Neural-network predictions (not simulated directly):

We ran ML-DFT (r2SCAN) on Na3IO4 in Pmn21 and found that its distance to the next conduction band is 0.07 eV.